Estimates from a network trained on simulations for real and hypothetical materials (not calculations).

Crystal	Symmetry	Functional	Predicted band gap [eV]
Ba$_{3}$Se$_{2}$IBr	C2/m, no. 12	ML-HSE06 hybrid DFT	3.52
Ga$_{2}$ZrF$_{6}$	C2/m, no. 12	ML-HSE06 hybrid DFT	3.37
Rb$_{2}$LiTiF$_{6}$	Immm, no. 71	ML-HSE06 hybrid DFT	3.25
Be2BiSi2As2Te	P-4m2	ML-HSE06 hybrid DFT	0.15